Q: What does ML-r²SCAN+rVV10 give for the Cd(0001)–Si3N4(10−10) (β-silicon nitride type) interface (remark: this method failed a lab check)?
A: The work of separation is 1.28 J/m².